Estimated by a model fitted to DFT

ML-predicted r2SCAN meta-GGA predicts that migration of the Re interstitial in 4H-silicon carbide (q = +1) has a migration barrier of 2.68 eV.
estimated HSE06 hybrid DFT gives migration of the O interstitial in diamond-cubic germanium (q = -2) a migration barrier of 1.33 eV.
ML-estimated r2SCAN meta-GGA predicts that migration of the Nb interstitial in α-quartz germania (q = +3) has a migration barrier of 1.54 eV.
ML-predicted HSE06 hybrid DFT gives migration of the Cr interstitial in zinc-blende boron nitride (q = +2) a migration barrier of 2.48 eV.